Estimates, from a fitted model

The tabulated ML-estimated melting point of Al6N5 is 3100 K.
At room temperature the ML-estimated melting point of SF is approximately 161 kelvins.
In addition, the ML-estimated T_m of Rb3PrBr6 is 1091 K.
cesium strontium chloride / ML-estimated melting temperature T_m / 1001 kelvin